ML estimates for materials that may not exist (not calculations):

Within ML-r2SCAN+rVV10, the CuSBr bilayer (remark: this method failed a lab check) is found to have a work of adhesion of 0.30 J/m^2.
the SnNiS$_2$ bilayer was studied in ML-r2SCAN+rVV10 (remark: this method failed a lab check), where its work of adhesion equals 0.44 J/m^2.
the SrI$_2$ bilayer was studied in ML-r2SCAN+rVV10 (remark: this method failed a lab check), where its work of adhesion equals 0.18 J/m^2.
Within ML-r2SCAN+rVV10, bilayer TaOsS4 (remark: this method failed a lab check) is found to have a work of adhesion of 0.36 J/m^2.
the HgS bilayer was studied in ML-r2SCAN+rVV10 (remark: this method failed a lab check), where its work of adhesion equals 0.40 J/m^2.
Within ML-r2SCAN+rVV10, the CsGa$_3$H$_3$O$_3$ bilayer (remark: this method failed a lab check) is found to have a work of adhesion of 0.29 J/m^2.
Within ML-r2SCAN+rVV10, the In$_4$Te$_3$S$_3$ bilayer (remark: this method failed a lab check) is found to have a work of adhesion of 0.28 J/m^2.
Within ML-r2SCAN+rVV10, the CoNiS$_4$ bilayer (remark: this method failed a lab check) is found to have a work of adhesion of 0.79 J/m^2.
Within ML-r2SCAN+rVV10, the TcS3F homobilayer (remark: this method failed a lab check) is found to have a work of adhesion of 0.28 J/m^2.
Within ML-r2SCAN+rVV10, the SnPS$_3$ bilayer (remark: this method failed a lab check) is found to have a work of adhesion of 0.24 J/m^2.
Within ML-r2SCAN+rVV10, the NiTe bilayer (remark: this method failed a lab check) is found to have a work of adhesion of 0.61 J/m^2.
Within ML-r2SCAN+rVV10, the Ag$_2$IF(H$_2$O) bilayer (remark: this method failed a lab check) is found to have a work of adhesion of 0.57 J/m^2.
Within ML-r2SCAN+rVV10, the TlTiS bilayer (remark: this method failed a lab check) is found to have a work of adhesion of 0.41 J/m^2.
the NiC$_2$N$_2$Se$_2$ bilayer was studied in ML-r2SCAN+rVV10 (remark: this method failed a lab check), where its work of adhesion equals 0.23 J/m^2.
Within ML-r2SCAN+rVV10, the Zr$_2$PS$_2$ bilayer (remark: this method failed a lab check) is found to have a work of adhesion of 0.33 J/m^2.
bilayer Pd3Se2O6Cl2 was studied in ML-r2SCAN+rVV10 (remark: this method failed a lab check), where its work of adhesion equals 0.32 J/m^2.